{"compound": "Zr3Ni3Pd", "space_group": "Cmmm", "method": "ML-r²SCAN", "estimated band gap [eV]": 0.00}
{"compound": "TiFe/InGaP2(110) Schottky contact", "method": "ML-r²SCAN", "interface energy [J/m²]": 0.37}
{"compound": "a-Si–Y–O–N (27.2 at.% Si, 8.6 at.% Y, 57.7 at.% O and 6.4 at.% N)", "method": "ML-r2SCAN+rVV10", "remark": "a learned potential made the glass", "Young's modulus [GPa]": 88}
{"compound": "Al4CdGe4As4S7", "space_group": "R3m", "method": "ML-r2SCAN+rVV10, without spin-orbit coupling, over all directions", "electron effective mass [m_e]": 0.43}